Surrogate-model predictions

At the surrogate HSE06 level, a single Si vacancy with Na on the Si sublattice as its nearest neighbour in Si2N2O in Cmc21 (remark: shallow levels aren't counted) shows a -2/-3 level, VBM-referenced of 3.72 eV. At the surrogate HSE06 level, the Hf_Al-Sb_Al pair in θ-Al2O3 shows a charge-conserving binding energy for Hf_Al(+1) + Sb_Al(0) → Hf_Al–Sb_Al(+1) of 0.38 eV. At the ML-predicted HSE06 level, Be on C's site next to interstitial N in 4H-SiC in P63mc shows a binding energy (positive if they attract) (between neutral defects) of 3.08 eV. At the ML-HSE06 level, the In interstitial in charge state 0 in silicon shows a rate-limiting migration barrier of 1.28 eV. According to surrogate HSE06, a lithium interstitial beside a selenium atom occupying a nitrogen site in wurtzite GaN in P63mc has a stabilization energy of the pair in Se_N(+1) + Li_i(+1) → Se_N–Li_i(+2) of -0.35 eV. At the ML-HSE06 level, Mn on Ca's site next to Y on Ca's site in fluorite CaF2 (remark: shallow levels aren't counted) shows a -1/-2 level relative to the VBM of 9.23 eV. At the estimated HSE06 level, the Te-on-O substitution and Y occupying one Hf site on neighbouring sites in Hf0.5Zr0.5O2 in hafnia's polar orthorhombic form, with Hf and Zr in alternate (001) planes (remark: shallow levels aren't counted) shows a ε(-1/-3) − E_V of 5.32 eV. According to ML-predicted HSE06, Si at an O site beside Ag on the Zr site in monoclinic ZrO2 (remark: shallow levels aren't counted) has a -4/-5 level below the conduction band minimum of 1.03 eV. At the ML-estimated HSE06 level, Br on O's site next to interstitial F in cubic In2O3 (remark: shallow levels aren't counted) shows a transition level above valence band (+2/0) of 0.9 eV. According to estimated r2SCAN, nitrogen migration by the interstitial mechanism in GaP in F-43m (zinc-blende, charge -3) has a migration enthalpy of 1.58 eV. According to ML-estimated HSE06, the nearest-neighbour pair of the V_As defect and substitutional Hf on the Ga site in zinc-blende GaAs has a complex binding energy, Hf_Ga(+1) + v_As(-1) → Hf_Ga–v_As(0) of 0.85 eV. According to ML-estimated HSE06, the 1NN complex of a single N interstitial with a single La atom replacing Hf in monoclinic HfO2 (remark: shallow levels aren't counted) has a (+2/+1) level measured from the valence band maximum of 1.24 eV.